ML-DFT (r2SCAN) gives InZn2N3 (Cc) a net magnetization of 0.000 Bohr magnetons per atom.

ML-DFT (r2SCAN) predicts that SrSc2Rh (Cmcm) has a lowest plasma frequency ωp of 1.71 eV.

ML-DFT (r2SCAN) predicts that BaCuSnNi (R3m) has an imaginary part of the interband dielectric function at 1.25 eV of 15.4.

ML-DFT (r2SCAN) predicts that Zr2NbIr (P4/mmm) has an electrical resistivity times electron mean free path (ρ·λ) for transport along the best axis of 7.6 ×10⁻¹⁶ Ω m².

ML-DFT (r2SCAN) gives ONiBCo (P4/nmm) a reflectivity (450 nm) of 48.2 %.

ML-DFT (r2SCAN) gives NaNbO3 (Cmc21) a vibrational Helmholtz free energy at 50 K of 61.6 meV atom⁻¹.

ML-r2SCAN+rVV10 gives Ba2AgO2Br (R-3m) a VB1–VB2 splitting of 0.001 eV.

ML-DFT (r2SCAN) predicts that Yb5Ni6Sn (Cmmm) has a spin polarization at EF of -64 %.